compound, symmetry, case, functional, remark, result
amorphous SiO2/HfO2 stack with an oxide layer whose cations are 50% phosphorus and 50% praseodymium, -, -, ML-DFT (r2SCAN), a learned potential made the glass; this method failed a lab check; the HfO2 is largely crystalline, shift in threshold voltage -0.465 V
"GaAs0.0625P0.9375–GaAs0.1875P0.8125 heterointerface, (001) orientation, at the in-plane lattice constant of In0.25Al0.75P", -, -, ML-HSE06+SOC, this method failed a lab check, conduction band offset of GaAs0.1875P0.8125 with respect to GaAs0.0625P0.9375 0.07 eV
Mg8AuAl2, #71, (103) facet, ML-DFT (r2SCAN), -, electron work function 3.76 eV
Al2BiP, #115, (111) facet, ML-r2SCAN+rVV10, -, surface energy 0.76 J m-2
amorphous Sb30Ga28Mg27Al15 oxide, -, -, ML-DFT (r2SCAN), a learned potential made the glass, total dielectric constant (electronic + ionic) 11.7
CaZrSiO5, #2, "pair of Si_Zr and Zr_Si antisite defects, charge: 0", ML-DFT (r2SCAN), -, E_f (close antisite pair) 2.74 eV
GeHfSnO6, P-31c, -, ML-r2SCAN+U, -, effective hole mass 3.4 m_0
AlGaAs2(001)/ZrGe2 interface, -, -, ML-r2SCAN with HSE06 band edges, this method failed a lab check, n-type Schottky barrier 0.89 eV
Zn3Ga, #221, "pair of Ga_Zn and Zn_Ga antisite defects, charge: 0", ML-DFT (r2SCAN), -, E_f (close antisite pair) 0.05 eV
Ni2Be2GeO5, #166, -, ML-DFT (r2SCAN), -, estimated band gap 0.17 eV
W2B(211)/ZnTe(110) stack, -, -, ML-r2SCAN+rVV10, this method failed a lab check, interface separation energy 1.65 J m-2
Mn2FeF6, P42/mnm, -, ML-hybrid DFT (HSE06), -, high-frequency dielectric constant 2.32
Ca5Ga3O12, #189, -, ML-DFT (r2SCAN), -, bare plasma frequency ωpl 0.66 eV
NaTaO3/PbZr0.5Sn0.5O3 on SrTiO3(001), -, -, an ML model of a dielectric-dependent hybrid+SOC, this method failed a lab check, valence band offset of NaTaO3 with respect to PbZr0.5Sn0.5O3 -1.01 eV
Ru(0001) on LiF(110) (rock salt structure), -, -, ML-r2SCAN+rVV10 with HSE06 band edges, -, n-type Schottky barrier 6.19 eV
AlSb, #186, "silicon incorporated on the aluminum sublattice (SiAl), at the allowed chemical potentials that minimize its formation energy", ML-r2SCAN+rVV10 with HSE06 band edges, further charges may be stable, defect formation energy with EF halfway between the VBM and CBM 1.02 eV
BaSnF6, #166, -, ML-r2SCAN+rVV10, -, ΔEf -3.41 eV/atom
RbCoPS4, #140, -, ML-hybrid DFT (HSE06), -, estimated band gap 2.90 eV
Ga2AsSb(110)/PdH interface, -, -, ML-r2SCAN with HSE06 band edges, this method failed a lab check, n-type Schottky barrier 0.15 eV
NaTcO4·3H2O, #186, -, ML-r2SCAN+rVV10, without LO-TO splitting, highest phonon wavenumber at q = 0 (without LO–TO splitting) 3618 cm^-1
Sr2InNbO6, #225, "pair of In_Nb and Nb_In antisite defects, charge: 0", ML-DFT (r2SCAN), -, E_f (close antisite pair) 0.89 eV
amorphous Co87B10W3, -, -, ML-DFT (r2SCAN), a learned potential made the glass, formation energy 0.11 eV/atom
a-Sc0.6Si0.4O1.7 gate dielectric on 1L-MoS2, -, -, ML-r2SCAN with hybrid band edges, a learned potential made the glass; this method failed a lab check, conduction band offset of Sc0.6Si0.4O1.7 with respect to MoS2 2.65 eV
MgMnSiO4, #2, "neutral oxygen vacancy (VO), O-rich conditions", ML-r2SCAN+U, -, formation enthalpy 5.90 eV